Estimates from a network trained on simulations for materials that may not exist:

We ran ML-r²SCAN on CGa2N2O4Si (P21) and found that its r2SCAN-BTE orientationally averaged lattice thermal conductivity at 300 K in the isotopically pure limit is 5.8 W/m-K. When NbS3Ta (Cm) (T = 300 K) is calculated with ML-r²SCAN, the isotopically pure lattice thermal conductivity is 32 W/m-K. We ran ML-r²SCAN+rVV10 on GaMo16Na3Se32 (Pbcn) (temperature: 300) and found that its r2SCAN-BTE orientationally averaged lattice thermal conductivity at 300 K in the isotopically pure limit is 2.47 W/m-K. We ran ML-r²SCAN on Ca3InSb3 (Pnma) and found that its r2SCAN-BTE orientationally averaged lattice thermal conductivity at 300 K in the isotopically pure limit is 1.14 W/m-K. We ran ML-r²SCAN on BeN4P2 (I-42d) and found that its r2SCAN-BTE orientationally averaged lattice thermal conductivity at 300 K in the isotopically pure limit is 137 W/m-K. We ran ML-r²SCAN on La3Mg6NbO20Zn7 (P21) and found that its r2SCAN-BTE orientationally averaged lattice thermal conductivity at 300 K in the isotopically pure limit is 2.59 W/m-K. We ran ML-r²SCAN+rVV10 on S7Sr3Th (Imm2) and found that its r2SCAN-BTE orientationally averaged lattice thermal conductivity at 300 K in the isotopically pure limit is 2.53 W/m-K. When N4O10Sc2Sn (Fmmm) (T = 300 K) is calculated with ML-r²SCAN, the isotopically pure lattice thermal conductivity is 1.62 W/m-K. We ran ML-r²SCAN on LaNd3O7Zn (P-1) (T = 300 K) and found that its isotopically pure lattice thermal conductivity is 2.24 W/m-K. When AlMnO5Y (Pbam) (T = 300 K) is calculated with ML-r²SCAN+U, the isotopically pure lattice thermal conductivity is 14.3 W/m-K. We ran ML-r²SCAN on BBe2F2O3Rb (R32) (T = 300 K) and found that its isotopically pure lattice thermal conductivity is 3.5 W/m-K. We ran ML-r²SCAN on KO2Pr (I41/amd) (T = 300 K) and found that its isotopically pure lattice thermal conductivity is 5.3 W/m-K. We ran ML-r²SCAN on Sr9HfCdIn6O24 (R-3) (at 300 K) and found that its isotopically pure lattice thermal conductivity is 2.05 W/m-K. When AlAs2GaSeZn (Cm) (temperature: 300) is calculated with ML-r²SCAN, the r2SCAN-BTE orientationally averaged lattice thermal conductivity at 300 K in the isotopically pure limit is 16.3 W/m-K. We ran ML-r²SCAN on TiOI2 (Cmc21) (at 300 K) and found that its isotopically pure lattice thermal conductivity is 3.9 W/m-K. We ran ML-r²SCAN on ordered GeSe0.875S0.125 (P-1) (T = 300 K) and found that its isotopically pure lattice thermal conductivity is 3.8 W/m-K.